Within ML-r2SCAN meta-GGA, SeSc2InGa (I4mm) is found to have an average sound velocity of 2.83 km s⁻¹. Within ML-r2SCAN meta-GGA, Ga4AuCu3Sr2 (No. 115) is found to have an absorption cross section per unit volume of a small sphere in water from 400 to 700 nm of 28.0 μm²/μm³.